Surrogate-model predictions

At the ML-r²SCAN+rVV10 level, cubic Nb3Pt (100) covered by monoclinic Ta2Te3 (20-1) shows a work of separation of 1.7 J/m².

At the ML-r²SCAN+rVV10 level, marcasite-type nickel diantimonide (010) covered by trigonal hafnium ditelluride (0001) shows a work of separation of 0.4 J/m².

At the ML-r²SCAN+rVV10 level, orthorhombic scandium monogermanide (111) covered by hcp osmium (10-10) shows a work of separation of 3.7 J/m².

At the ML-r²SCAN+rVV10 level, I4/mmm Gd2BiO2(101) on C2/m Ga4GeO8(001) (remark: this method failed a lab check: work of separation) shows a work of separation of 1.6 J/m².

At the ML-r²SCAN+rVV10 level, orthorhombic IrGe (001) covered by hexagonal LaCu2 (10-11) shows a work of separation of 3 J/m².

At the ML-r²SCAN+rVV10 level, cubic lithium bromide (100) covered by hexagonal niobium nitride (10-10) (remark: this method failed a lab check: work of separation) shows a work of separation of 0.3 J/m².

At the ML-r²SCAN+rVV10 level, β-ZrMo2O8 (20-1) covered by rhombohedral TlErS2 (0001) shows a work of separation of 0.3 J/m².

According to ML-r²SCAN+rVV10, the yttrium oxyfluoride (0001)–cerium (111) interface (remark: this method failed a lab check: a work of adhesion's change between two substrates) has a work of separation of 0.8 J/m².

According to ML-r²SCAN+rVV10, tetragonal MnIr (112) covered by A15 Nb3Au (100) has a work of separation of 4.3 J/m².

At the ML-r²SCAN+rVV10 level, Sb(0001) on Zr-ended Zr2SnC(0001) (211 MAX structure) (remark: this method has passed no lab check, and failed one on pairs that react) shows a work of separation of 2.8 J/m².

At the ML-r²SCAN+rVV10 level, rhombohedral RbTbSe2 (10-14) covered by orthorhombic bismuth vanadate (001) shows a work of separation of 0.6 J/m².

At the ML-r²SCAN+rVV10 level, P63/mmc Pm(0001) on P6/mmm CoSn(20-21) shows a work of separation of 2.8 J/m².

At the ML-r²SCAN+rVV10 level, monoclinic hafnium tritelluride (001) covered by hexagonal scandium diboride (11-20) shows a work of separation of 1.2 J/m².

According to ML-r²SCAN+rVV10, the Al2SiO5 (001)–yttrium (0001) interface (remark: this method failed a lab check: a work of adhesion's change between two substrates) has a work of separation of 2.2 J/m².

According to ML-r²SCAN+rVV10, R-3m Sb(0001) on Pm-3m ScPt3(111) has a work of separation of 1.8 J/m².

At the ML-r²SCAN+rVV10 level, the hafnium monosilicide (111)–molybdenum (110) interface (remark: this method has passed no lab check, and failed one on pairs that react) shows a work of separation of 4.3 J/m².

According to ML-r²SCAN+rVV10, orthorhombic sodium pentasulfide (110) covered by hexagonal Zr5Si3 (10-10) (remark: this method failed a lab check: work of separation) has a work of separation of 3.6 J/m².

According to ML-r²SCAN+rVV10, fcc lead (100) covered by fcc cobalt (111) has a work of separation of 2.1 J/m².

According to ML-r²SCAN+rVV10, P6/mmm TaB2(0001) on I4/mmm Pt2Si(112) has a work of separation of 4.5 J/m².

At the ML-r²SCAN+rVV10 level, β′-NbRu (111) covered by fcc gold (110) shows a work of separation of 4 J/m².

At the ML-r²SCAN+rVV10 level, rhombohedral bismuth telluride (0001) covered by hexagonal praseodymium (0001) (remark: this method failed a lab check: work of separation) shows a work of separation of 1.6 J/m².

At the ML-r²SCAN+rVV10 level, C49 zirconium disilicide (021) covered by α-Al (110) shows a work of separation of 2 J/m².

According to ML-r²SCAN+rVV10, the Ta-terminated tungsten carbide-structured tantalum nitride (10−12)–barium (110) interface (remark: this method has passed no lab check, and failed one on pairs that react) has a work of separation of 1.9 J/m².

At the ML-r²SCAN+rVV10 level, the lithium oxide (110)–ruthenium (0001) interface (remark: this method failed a lab check: a work of adhesion's change between two substrates) shows a work of separation of 1.4 J/m².